| Formula | Symmetry | System | Method | Energy to exchange two nearby atoms [eV] |
|---|---|---|---|---|
| Pd5SnB | P4/mmm | Pd and Sn on each other's sites, charge: 0 | ML-r²SCAN | 2.40 |
| La5Ca3Se8 | #166 | La and Se on each other's sites, charge: 0 | ML-r2SCAN+rVV10 | 7.03 |